Values estimated by a neural network for materials that may not exist (not calculations)

According to ML-r²SCAN+rVV10, bismuth indium selenide (Bi3InSe6) (R3m, rhombohedral) (T = 300 K) has a 50% thermal conductivity accumulation frequency of 26.9 cm^-1.

According to ML-r²SCAN, nickel(II) dichromate (P-1, triclinic) (T = 300 K) has a 50% thermal conductivity accumulation frequency of 49.5 cm^-1.

At the ML-r²SCAN+U level, MgCoSi2O6 (C2/c) (at 300 K) shows a 50% thermal conductivity accumulation frequency of 88.5 cm^-1.

At the ML-r²SCAN level, strontium copper fluoride (SrCuF4) (Cmc2_1, orthorhombic) (T = 300 K) shows a 50% thermal conductivity accumulation frequency of 54.8 cm^-1.

According to ML-r²SCAN, Cd2O3H3Cl (Pnma, orthorhombic) (T = 300 K) has a 50% thermal conductivity accumulation frequency of 38.2 cm^-1.

At the ML-r²SCAN+U level, Zn2MnAs2O8 (P2_1/c, monoclinic) (T = 300 K) shows a 50% thermal conductivity accumulation frequency of 48.7 cm^-1.

At the ML-r²SCAN+U level, CFeP2O8 (P2_1/m, monoclinic) (T = 300 K) shows a 50% thermal conductivity accumulation frequency of 59.5 cm^-1.

At the ML-r²SCAN+rVV10 level, Ba2Pb3W17Se40 (P1) (at 300 K) shows a 50% thermal conductivity accumulation frequency of 28.7 cm^-1.

At the ML-r²SCAN+U level, Cd2CrO4 (C2/c) (at 300 K) shows a 50% thermal conductivity accumulation frequency of 50.7 cm^-1.

At the ML-r²SCAN level, Ba4H9Pb2I2F (P-3m1, trigonal) (T = 300 K) shows a 50% thermal conductivity accumulation frequency of 37.6 cm^-1.

At the ML-r²SCAN level, Al2(Hf2O5)(HfO3)2 (Pc) (at 300 K) shows a 50% thermal conductivity accumulation frequency of 56.3 cm^-1.

According to ML-r²SCAN, Mg8MoIr3S4O28 (Cmc21) (at 300 K) has a 50% thermal conductivity accumulation frequency of 56.4 cm^-1.